crystal & functional & remark & conduction band offset of SrHfO3 with respect to Sr0.5Ca0.5Hf0.25Sn0.75O3 [eV] \\
\hline
Sr0.5Ca0.5Hf0.25Sn0.75O3/SrHfO3 on AgTaO3(001) & an ML model of a dielectric-dependent hybrid + spin-orbit coupling & this method failed a lab check & 0.98 \\